Estimated by a model fitted to DFT

crystal	symmetry	system	method	remark	result
rhombohedral YOF	-	-2 state of Hf_Y bound to a nearest-neighbour Y vacancy	ML-predicted r2SCAN	-	migration barrier 3.32 eV
silicon	-	interstitial H next to interstitial Mn	surrogate HSE06	shallow levels aren't counted	position of the +1/0 level above the VBM 0.67 eV
α-Al2O3	-	interstitially diffusing W with charge +3	surrogate HSE06	-	migration barrier 3.37 eV
m-ZrO2	-	Ba_Zr-P_Zr complex	ML-estimated HSE06	shallow levels aren't counted	charge transition level (-1/-3) below the conduction band minimum 0.62 eV
BN	F-43m	Sc on the B sublattice adjacent to Mg substituting for B	estimated HSE06	shallow levels aren't counted	0/-1 ionization level above the VBM 1.15 eV
4H-SiC	P63mc	nearest-neighbour configuration of a single F atom replacing Si and As on the Si sublattice	ML-predicted HSE06	-	fixed-charge binding energy for As_Si(+1) + F_Si(-3) → As_Si–F_Si(-2) 1.93 eV
α-quartz SiO2	P3221	C_i interstitial paired with an extra, interstitial silicon atom	ML-estimated HSE06	shallow levels aren't counted	transition level above valence band (+2/+1) 2.32 eV
rutile SnO2	-	Ca on Sn's site next to Mn on Sn's site	surrogate HSE06	-	fixed-charge binding energy for Ca_Sn(-1) + Mn_Sn(+1) → Ca_Sn–Mn_Sn(0) 1.51 eV